Machine-learning estimates, not calculations

Q: What does ML-r2SCAN+rVV10 give for P63/mmc Tc(0001) on Fm-3m LaSb(100)?
A: The work of separation is 2.3 J/m².

Q: What does ML-r2SCAN+rVV10 give for a ScSe(100) (Fm-3m)/BaMoO4(001) (I41/a) stack (remark: this method failed a lab check: work of separation)?
A: The work of separation is 1.2 J/m².

Task: estimate the ML-r2SCAN+rVV10 result for a PdGe(111) (Pnma)/GeS(100) (Pnma) stack (remark: this method failed a lab check: work of separation).
Answer: work of separation 1 J/m²

Q: What does ML-r2SCAN+rVV10 give for a Ga4GeO8(20-1) (C2/m)/InSb(111)B (F-43m) stack?
A: The work of separation is 0.7 J/m².

Task: estimate the ML-r2SCAN+rVV10 result for a NbC(100) (Fm-3m)/TiGa3(001) (I4/mmm) stack.
Answer: work of separation 2.4 J/m²

Task: estimate the ML-r2SCAN+rVV10 result for a PtGe(101) (Pnma)/Ir(100) (Fm-3m) stack.
Answer: work of separation 3.9 J/m²

Task: estimate the ML-r2SCAN+rVV10 result for an YNi2(100) (Fd-3m)/FeAs2(010) (Pnnm) stack (remark: this method failed a lab check: work of separation).
Answer: work of separation 3.2 J/m²

Q: What does ML-r2SCAN+rVV10 give for a Ge2As2Te5(0001) (P-3m1)/CaZn2P2(0001) (P-3m1) stack?
A: The work of separation is 0.5 J/m².

Q: What does ML-r2SCAN+rVV10 give for a SiC(100) (F-43m)/CdZnTe2(100) (P-4m2) [zincblende (110)] stack?
A: The work of separation is 2.3 J/m².

Q: What does ML-r2SCAN+rVV10 give for a CoGa(110) (Pm-3m)/Co2MnSi(110) (Fm-3m) stack?
A: The work of separation is 4.3 J/m².

Task: estimate the ML-r2SCAN+rVV10 result for Cmcm SrSn(001) on P63/mmc Ta2GaC(0001).
Answer: work of separation 2.1 J/m²

Q: What does ML-r2SCAN+rVV10 give for a NbSi2(10-10) (P6222)/V3B2(201) (P4/mbm) stack?
A: The work of separation is 4.2 J/m².

Task: estimate the ML-r2SCAN+rVV10 result for the CoAl(110)–LaScO3(001) interface (remark: this method failed a lab check: a work of adhesion's change between two substrates).
Answer: work of separation 1.6 J/m²

Task: estimate the ML-r2SCAN+rVV10 result for an InTe(111) (Fm-3m)/ScGe2(021) (Cmcm) stack.
Answer: work of separation 1.2 J/m²

Q: What does ML-r2SCAN+rVV10 give for a CaAg(010) (Cmcm)/Ni3B(010) (Pnma) stack?
A: The work of separation is 2.6 J/m².

Q: What does ML-r2SCAN+rVV10 give for a ScAuSn(110) (F-43m)/La2TiO5(100) (Pnma) stack?
A: The work of separation is 1.8 J/m².